NbAuRuRh (Pmmm, No. 47)
functional: ML-r²SCAN
elastic constant (C11): 361 GPa

La (001) in contact with Ta-terminated Ta2N (10−11)
functional: ML-r²SCAN+rVV10
remark: this method failed a lab check
contact angle: 0 degrees

Y3NbCo4 (P4/mmm, No. 123)
functional: ML-r²SCAN
elastic constant (C12): 58 GPa

Mn8Al3ZnGa3Si (P4/mmm, No. 123)
functional: ML-r²SCAN
net magnetic moment: 0.001 μB per atom

In3Mo6IrNO2 (P4/mbm, No. 127)
functional: ML-r²SCAN
interband ε2 (0.75 eV): 32.7

SrAl2SiS6 (P1, No. 1)
functional: ML-r²SCAN
hydrostatic bulk modulus: 32 GPa

Na2Sc2Bi2P (I4/mmm)
functional: ML-r²SCAN+rVV10
formation energy with spin-orbit coupling: -0.84 eV/atom

La3In6MoIr6W3 (Cm, No. 8)
functional: ML-r²SCAN
reflectance (550 nm): 52.7 %